ML estimates for materials that may not exist (not simulated directly)

Calculations on tetragonal Ag₃CoCu₅Pd₁₅Zn₁₂ (I4mm) with ML-DFT-r2SCAN yield a formation energy per atom of -0.34 eV/atom.

Calculations on orthorhombic Al₂BeN₄Si (Pmc2₁) with ML-DFT-r2SCAN yield a formation energy per atom of -1.49 eV/atom.